According to ML-r2SCAN+rVV10, monoclinic C<sub>2</sub>H<sub>10</sub>F<sub>10</sub>N<sub>2</sub>Np<sub>2</sub> (space group C2/c) has a shear modulus of 23.7 GPa. At the ML-HSE06 hybrid DFT level, a Ga-on-Li substitution (GaLi) in monoclinic BeLa<sub>2</sub>Li<sub>2</sub>SiTe<sub>4</sub>Se<sub>3</sub> (space group Cm) (remark: further charges may be stable) shows a (+/0) charge transition level above the VBM of 1.27 eV. At the ML-r2SCAN+rVV10 level, Sr(001) on LaScO3(100) (orthorhombic perovskite structure) (remark: this method failed a lab check) shows a work of interfacial separation per unit area of 0.89 J m⁻². According to ML-HSE06+D3, monoclinic SnKPS<sub>4</sub> (space group P2<sub>1</sub>) has an estimated band gap of 2.68 eV. At the ML-r2SCAN meta-GGA level, a solid solution of ruthenium in aluminum at a temperature of 650 K shows a free energy change per solute atom on segregation from the bulk to grain boundaries of -0.48 eV. According to ML-r2SCAN+rVV10, trigonal In<sub>4</sub>S<sub>3</sub>Br<sub>3</sub> (space group P-31m) has a formation enthalpy of -0.83 eV per atom. At the ML-r2SCAN+rVV10 level, amorphous Ni44Si34Ti22 oxide (remark: a learned potential made the glass) shows a Young's modulus of 88 GPa. At the ML-r2SCAN+rVV10 level, amorphous SnLaO<sub>x</sub>N<sub>y</sub> (Sn:La = 63:37, O:N = 69:31) (remark: a learned potential made the glass) shows a Young's modulus of 93 GPa. At the ML-DD-RSH-CAM level, the Sb vacancy (VSb) in tetragonal ordered In<sub>0.5</sub>Al<sub>0.5</sub>Sb (space group P-4m2) (remark: further charges may be stable) shows a (+/0) charge transition level above the VBM of 0.76 eV. At the ML-r2SCAN+rVV10 level, triclinic SnSr<sub>3</sub>BaS<sub>5</sub> (space group P1) shows a formation enthalpy of -2.07 eV per atom. According to ML-r2SCAN+rVV10 with HSE06 band edges, P63/mmc MoS2(0001) on Fm-3m Mg2Ge(110) has a VBO (MoS<sub>2</sub> relative to Mg<sub>2</sub>Ge) of -0.83 eV. According to ML-r2SCAN meta-GGA, amorphous Al<sub>0.49</sub>Si<sub>0.28</sub>Sr<sub>0.23</sub>O<sub>1.525</sub> (remark: a learned potential made the glass) has a zero-frequency dielectric constant of 7.9.